rubidium bismuth oxide Rb3BiO3 in P213, temperature: 300 K | ML-r2SCAN | isotopically pure κph: 0.64 W/(m·K)
magnesium rhodium oxide MgRh2O4 in Imma, temperature: 300 K | ML-r2SCAN+U | isotopically pure κph: 49 W/(m·K)
cadmium indium chromium selenide Cd2InCr3Se8 in R-3m, temperature: 300 K | ML-r2SCAN | isotopically pure κph: 5.7 W/(m·K)
titanium tin oxide TiSnO4 in Pc | ML-r2SCAN | isotope-pure κph at T = 300 K, averaged over directions (BTE, r2SCAN): 7.5 W/(m·K)
Li4Ti2Al5P3S9 in P-1 | ML-r2SCAN+rVV10 | isotope-pure κph at T = 300 K, averaged over directions (BTE, r2SCAN): 6.0 W/(m·K)
cesium manganese hydride CsMnH4 in P4/nmm, temperature: 300 K | ML-r2SCAN+U | isotopically pure κph: 3.10 W/(m·K)
LiCaZnSiN3 in C2/m, temperature: 300 K | ML-r2SCAN | isotopically pure κph: 5.5 W/(m·K)
BaCaZrAg2S5 in Pc, temperature: 300 K | ML-r2SCAN | isotopically pure κph: 0.69 W/(m·K)
cadmium indium tin phosphide CdIn2SnP4 in I-4, temperature: 300 | ML-r2SCAN+rVV10 | isotope-pure κph at T = 300 K, averaged over directions (BTE, r2SCAN): 26.2 W/(m·K)
Na5YS4 in C2/m, temperature: 300 | ML-r2SCAN+rVV10 | isotope-pure κph at T = 300 K, averaged over directions (BTE, r2SCAN): 2.16 W/(m·K)
ordered Al0.5Ga0.5P in R3m | ML-r2SCAN | isotope-pure κph at T = 300 K, averaged over directions (BTE, r2SCAN): 60 W/(m·K)
Cs2MgZn2SnP4 in P21, temperature: 300 K | ML-r2SCAN+rVV10 | isotopically pure κph: 1.94 W/(m·K)